crystal; space group; case; theory; remark; result
RhY6Sr; C2/c; neutral vacancy on the Sr sublattice, Sr-rich; ML-r2SCAN meta-GGA; -; formation energy 1.44 eV
4H-SiC (000-1) covered by TaAl3; -; -; ML-r2SCAN with HSE06 band edges; this method failed a lab check; electron barrier 2.25 eV
AlZr; Cmcm; neutral vacancy on the Zr sublattice, Zr-rich; ML-r2SCAN meta-GGA; -; formation energy 3.62 eV
CuY2Ca; P4/mmm; -; ML-r2SCAN, from the Fermi surface; -; mean plasma frequency 2.98 eV
MoWTa3; C2/m; -; ML-r2SCAN meta-GGA; -; bulk modulus 236 GPa
V4AgIr3Sn2; P-4m2; -; ML-r2SCAN meta-GGA; -; plasma frequency 2.15 eV
TlLiSiO4; Pnma; (210) surface plane, from the bulk band edges; ML-r2SCAN meta-GGA; -; ionization potential 7.35 eV
Ti4C2F; C2/m; neutral vacancy on the C sublattice, C-rich; ML-r2SCAN meta-GGA; -; formation energy 2.75 eV
scandium chromite (ScCrO3); R3c; (11-20) surface plane; ML-r2SCAN meta-GGA; -; ionization potential 5.32 eV
CdLi2SiO4; Pmn21; -; ML-HSE06, on the structure from r2SCAN; -; electronic permittivity in HSE06 2.93
LaGaO3/LaSc0.5Al0.5O3 heterostructure, pseudomorphic on LaScO3(001); -; -; an ML model of a dielectric-dependent hybrid+SOC; this method failed a lab check; hole barrier from the first layer into the second 0.04 eV
Y3CeAg; Cmcm; -; ML-r2SCAN meta-GGA; -; plasma frequency 1.94 eV